Estimates, from a fitted model

Columns: ML-estimated energy gap [electron volts]; ML-estimated atomic volume [Å³]; ML-estimated polycrystalline bulk modulus [GPa]; ML-estimated melting temperature T_m [K]; ML-estimated high-frequency permittivity
Sn2SbO1.51Se0.49I3 is 1.60 32 19.3 695 7.3
BiOBr0.91I0.09 is 2.32 21 41.8 883 6.5
Na0.02CoC1.98S2N2 is 3.14 17.0 21.0 680 4.5
CdCu2GeSe1.45S2.55 is 1.76 21 71 1167 7.4
Ta0.03Nb0.97O0.89Br is 1.06 19.4 41.8 1382 6.4
Gd3W0.96Ir0.04O6Cl3 is 3.54 14.9 111 1688 4.5
La2SrSe4O12 is 4.82 15.6 52 1167 3.5
AlLiP2O7 is 8.44 10.4 106 1319 2.6
BaTm1.2Lu0.8Te4 is 1.35 34 40.4 1668 7.7
Ga1.88Sb0.12TeS [P6_3/mmc] is 1.59 26 38.3 1085 8
P2NiO5 is 4.14 11.8 64 1185 2.9
Cs3BiSbBr9 is 2.39 38 14.0 926 4.4
Si0.7Ge0.3O2 is 7.32 12.8 42.9 1377 2.5
BiAsRh is 0.63 20 123 1257 31
TlSbP2 is 0.68 25 34.4 757 15
K2P2TeO9 is 4.14 14.6 43.4 1142 2.5
B4S4H6 is 4.19 13.7 11.0 420 3.6
CrLaTeO [P4/nmm] is 1.06 21 65 1801 8
In1.6Cu0.6Se2.4 is 1.08 27 45.0 1169 7.6
WLi6N4 is 3.14 10.0 73 1345 4.6
Cd2SO is 1.95 19.7 77 1518 5.3
GaHg2SbBr4 is 2.30 32 17.7 547 5.6
Pb4YS2I2F5 is 2.32 23 36.1 1036 5.9
Cs3Bi0.94Sb1.06Br9 is 2.38 38 14.0 926 4.4